Q: What does ML-r²SCAN+rVV10 give for the (10-1) surface of Sc3PdPt2Se3 (C2/m)?
A: The work function φ is 4.34 eV.

Task: estimate the ML-r²SCAN+rVV10 result for Fm-3m Li3Sb(110) deposited on R-3m KHoS2(10-11) (remark: this method failed a lab check).
Answer: work per unit area to separate the interface into two free surfaces 0.64 J/m²

Task: estimate the ML-r²SCAN result for the (100) surface of Mn3TaS4 (P-43m).
Answer: VBM depth below vacuum 4.50 eV

Task: estimate the ML-r²SCAN+rVV10 result for a neutral Se vacancy in Y2SnSe (R-3m) (Se-rich).
Answer: formation energy 5.08 eV